Every entry in this file is a machine-learned estimate of what the listed functional would return, not a calculated or measured result. Some random noise has been added.

Q: What is the ML-estimated HSE06 hybrid DFT binding energy (energy released on pairing) for neutral defects for a defect pair of Sb incorporated on the O sublattice and an interstitial Co atom in sinoite (disilicon dinitride oxide)? A: about 4.01 eV.
Evaluating the binding energy (positive if they attract) (between neutral defects) for As on Se's site next to interstitial Pd in 2H-WSe2 (P63/mmc) with ML-estimated HSE06 hybrid DFT gives about 1.3 eV.
The ML-estimated HSE06 hybrid DFT data give the binding energy (positive if they attract) (between neutral defects) for a nearest-neighbor Co_i–v_C pair in 3C-SiC as 4.2 eV.
Our ML-estimated HSE06 hybrid DFT estimate of the binding energy E<sub>b</sub> (neutral pair from neutral constituents, positive means attraction) for the F<sub>N</sub>–Re<sub>Ga</sub> pair in alpha-gallium(III) nitride is 0.55 eV.
The ML-estimated HSE06 hybrid DFT number for the binding energy (positive if they attract) (between neutral defects) of a Zn–Sb defect pair (ZnSi–SbSi) in 4H-silicon carbide (P63mc) is 2.9 eV.
Going by ML-estimated HSE06 hybrid DFT, the binding energy of the complex for neutral defects (positive = bound) for a defect pair of interstitial W and a substitutional O impurity at the S site (W$_{i}$–O$_{S}$) in 2H-WS$_{2}$ should be 2.0 eV.
The predicted binding energy (positive if they attract) (between neutral defects) for Li on Zn's site next to interstitial Fe in InGaZnO4 (P2/m, an ordered alloy), using ML-estimated HSE06 hybrid DFT, is 3.6 eV.
Result for the vacancy–chlorine complex (V_Ca–Cl_i) in CaF2 (Fm-3m, no. 225), ML-estimated HSE06 hybrid DFT level, association energy (energy cost of separating the pair) for neutral defects: 4.69 eV.
If you need the association energy (isolated defects minus complex) for neutral defects for a complex of an interstitial F atom and an As-for-P substitution in indium monophosphide, ML-estimated HSE06 hybrid DFT gives about 1.0 eV.
Here the binding energy (positive if they attract) (between neutral defects) for Se on O's site next to interstitial Ru in theta-Al2O3 (C2/m) is given by ML-estimated HSE06 hybrid DFT as about 0.5 eV.
When a complex of a substitutional Ba impurity at the Sr site and an interstitial Sc atom (Ba_Sr–Scᵢ) in tetragonal strontium titanate (No. 140) is treated with ML-estimated HSE06 hybrid DFT, the pairing energy (neutral defects, energy cost of separating the pair) is 0.8 eV.
We report the ML-estimated HSE06 hybrid DFT association energy (> 0 is attractive) for neutral defects for Ru on Si's site next to interstitial C in HfSiO4 (I41/amd) as about 3.1 eV.
With ML-estimated HSE06 hybrid DFT, the association energy (positive if bound) for neutral defects for the bromine–silicon complex ($\mathrm{Br_{S}}$–$\mathrm{Si_{S}}$) in cubic ZnS is 2.71 eV.
